# Values estimated by a neural network for possibly hypothetical materials (not simulated directly)

Within ML-r2SCAN, orthorhombic Au1 Rb1 S2 Zn1 (Cccm, no. 66) is found to have a valence-band hole effective mass of 0.73 m₀.
YAuO2 (R-3m) was studied in ML-r2SCAN, where its valence-band hole effective mass equals 0.97 m₀.
CsYP2Se5S2 (C2/c) was studied in ML-r2SCAN+rVV10, where its valence-band hole effective mass equals 1.78 m₀.
Within ML-r2SCAN, K2Ca2Si2O7 (P-31m) is found to have a valence-band hole effective mass of 3.4 m₀.
Within ML-r2SCAN, monoclinic Ca1 Cd3 F20 Ga4 (P2₁/c, no. 14) is found to have a valence-band hole effective mass of 15.5 m₀.
Cs2RbUF8 (I-4m2) was studied in ML-r2SCAN+U, where its valence-band hole effective mass equals 48 m₀.
monoclinic ordered Zn₀.₅Mg₀.₅SiN₂ (Pc, no. 7) was studied in ML-r2SCAN, averaged at 300 K, over all directions, where its average hole effective mass equals 1.85 m₀.
Fr2Cs4K3Mn3Cl18 (P1) was studied in ML-r2SCAN+U+rVV10, where its valence-band hole effective mass equals 12.2 m₀.
triclinic As6 Cu1 O24 Sn2 Ti3 (P1, no. 1) was studied in ML-r2SCAN+U, where its valence-band hole effective mass equals 21.6 m₀.
Within ML-r2SCAN+rVV10, without spin-orbit coupling, averaged at 300 K, over all directions, monoclinic C₁₂H₈CuN₆O₇ (C2/c, no. 15) is found to have an average hole effective mass of 17.6 m₀.
monoclinic Cl6 K1 Rb2 Tl1 (P2₁/c, no. 14) was studied in ML-r2SCAN+rVV10, where its valence-band hole effective mass equals 13.2 m₀.
orthorhombic K2 Mg1 S2 (Immm, no. 71) was studied in ML-r2SCAN+rVV10, where its valence-band hole effective mass equals 1.90 m₀.
Within ML-r2SCAN+rVV10, rhombohedral Li8 Te6 Th1 (R-3, no. 148) is found to have a valence-band hole effective mass of 0.91 m₀.
Within ML-HSE06 with spin-orbit coupling where it matters, averaged at 300 K, over all directions, Ho3PN4 (R3m) is found to have a HSE06 mean hole effective mass m_h* of 0.64 m₀.
InGeTe (R-3m) was studied in ML-r2SCAN+rVV10, where its valence-band hole effective mass equals 0.242 m₀.
Within ML-r2SCAN+U, rhombohedral B1 Cr2 N6 O6 Sc3 V2 (R3, no. 146) is found to have a valence-band hole effective mass of 4.2 m₀.
Within ML-r2SCAN, triclinic Bi2 O12 P1 Ra4 V1 (P1, no. 1) is found to have a valence-band hole effective mass of 1.76 m₀.
monoclinic Cs1 S6 Sb1 (P2₁/c, no. 14) was studied in ML-r2SCAN+rVV10, where its valence-band hole effective mass equals 3.4 m₀.
tetragonal Ba1 O7 Pr2 Sc2 (P4₂/mnm, no. 136) was studied in ML-r2SCAN+rVV10, without spin-orbit coupling, averaged at 300 K, over all directions, where its average hole effective mass equals 3.8 m₀.
trigonal Ca1 F6 Mg1 Pb1 (P-31c, no. 163) was studied in ML-r2SCAN, where its valence-band hole effective mass equals 1.31 m₀.
Within ML-r2SCAN, rhombohedral Nb1 O12 P3 Sn1 (R3c, no. 161) is found to have a valence-band hole effective mass of 5.6 m₀.
Within ML-r2SCAN, tetragonal Li4 Mg1 O6 Te1 (P4₃, no. 78) is found to have a valence-band hole effective mass of 4.9 m₀.
orthorhombic Co1 F2 (Pbcn, no. 60) was studied in ML-r2SCAN+U, where its valence-band hole effective mass equals 14.0 m₀.
Ca2TeSe5 (P21212) was studied in ML-r2SCAN+rVV10, where its valence-band hole effective mass equals 0.82 m₀.
Within ML-r2SCAN, cubic Li2 Se1 (Fm-3m, no. 225) is found to have a valence-band hole effective mass of 1.02 m₀.
monoclinic C₆H₁₂O₂S₂ (P2₁/c, no. 14) was studied in ML-r2SCAN+rVV10, where its valence-band hole effective mass equals 5.9 m₀.
BiAs2PO6 (P-1) was studied in ML-r2SCAN+rVV10, where its valence-band hole effective mass equals 1.90 m₀.
monoclinic H12 N2 O4 Pr8 Se2 Zn1 (P2₁, no. 4) was studied in ML-r2SCAN+rVV10, where its valence-band hole effective mass equals 2.09 m₀.
CsRhH4 (C2/c) was studied in ML-r2SCAN, where its valence-band hole effective mass equals 1.32 m₀.
monoclinic C₆H₁₄N₄O₈Se₂ (Cc, no. 9) was studied in ML-r2SCAN+rVV10, where its valence-band hole effective mass equals 9.2 m₀.
Within ML-r2SCAN, Sc2PoGe2OsSe4S20 (P-1) is found to have a valence-band hole effective mass of 4.3 m₀.
Within ML-r2SCAN+rVV10, orthorhombic Ce1 Li1 Lu1 S4 (Imma, no. 74) is found to have a valence-band hole effective mass of 1.43 m₀.